Approximate values from a learned model for possibly hypothetical materials (not calculations):

When the (100) lanthanum orthoarsenate surface (I-4m2, No. 119) is calculated with ML-r2SCAN, the ionization energy is 7.33 eV.
We ran ML-r2SCAN on TaCo6Ir (P4/mmm, No. 123) and found that its plasma frequency is 4.08 eV.
We ran ML-r²SCAN+rVV10 on the (0001) silver chromium diselenide surface (P-3m1, No. 164) (from the bulk band edges) and found that its ionization energy is 3.98 eV.
When Cu5Rh2Al3O10 (R-3m, No. 166) is calculated with ML-r2SCAN, the static permittivity is 9.7.